Provenance: each value below was estimated by a machine-learned model emulating the named method, and none was calculated or measured. Some random noise has been added.

We report the ML-predicted r²SCAN interface segregation energy (referenced to the dopant inside the semiconductor, negative if the best interface site attracts it) for an interface between MoN and Si(110) containing one Ta atom in an interstitial position (remark: an idealized interface) as about -1.1 eV.
Within ML-predicted r²SCAN, the interfacial dopant segregation energy for Li at an interstitial site in the interfacial region of Mg2La/Si(111) (remark: an idealized interface) comes to -0.1 eV.
If you need the solute segregation energy (energy with the dopant at its preferred interface site less that with it in the semiconductor) for the Cl interstitial sitting between the RhGe film and the Si(001) surface (remark: an idealized interface), ML-predicted r²SCAN gives about -1.72 eV.
The ML-predicted r2SCAN+rVV10 data give the work of separation for the TiN(001)/VB(101) interface after the addition of 7.4e14 atoms/cm² of Cl (remark: this method has passed no lab check, and failed one on pairs that react) as 0.6 J/m².
Based on ML-predicted HSE06, the pair binding energy (positive if bound) for neutral pair from neutral constituents for interstitial Al next to interstitial B in α-quartz SiO2 (P3221) is estimated at about 2.23 eV.
